Formula, Symmetry, Functional, Result
Sb (0001) bonded to Ni2Si (101), -, ML-r2SCAN+rVV10, interfacial separation 1.87 Å
W2O5, C2/c, ML-r²SCAN, net spin moment 0.000 μ_B/atom